{"compound": "Gd₃Si₅/diamond (100) Schottky junction", "method": "ML-r²SCAN with HSE06 band edges", "remark": "this method failed a lab check; 4f levels left out", "hole barrier height [eV]": 1.11}
{"compound": "Rb3Ga(IO3)6", "space_group": "P-1", "method": "ML-r²SCAN", "ν": 0.230}
{"compound": "ordered In₀.₁₂₅Al₀.₈₇₅N", "space_group": "Cm, no. 8", "system": "(401) face, from the bulk band edges", "method": "ML-r²SCAN", "electron affinity χ [eV]": 2.19}
{"compound": "lead arsenide PbAs₇", "space_group": "P2₁/c, no. 14", "method": "ML-r²SCAN", "C13 [GPa]": 16}
{"compound": "aluminum titanium boride AlTiB₄", "space_group": "P6/mmm, no. 191", "method": "ML-r²SCAN", "imaginary part of the interband dielectric function at 1 eV": 14.7}
{"compound": "ordered Ba₀.₂₅Ca₀.₇₅O", "space_group": "Pmmm, no. 47", "method": "ML-r²SCAN", "C66 [GPa]": 60.4}
{"compound": "nickel barium germanide Ni₅BaGe₃", "space_group": "Pnma, no. 62", "method": "ML-r²SCAN", "density of states at the Fermi level [per eV per atom]": 0.517}
{"compound": "NdRh2As2", "space_group": "I4/mmm", "method": "ML-r²SCAN", "remark": "probably metallic, and in good metals electrons carry most of the heat", "amorphous limit of the lattice thermal conductivity [W m⁻¹ K⁻¹]": 0.739}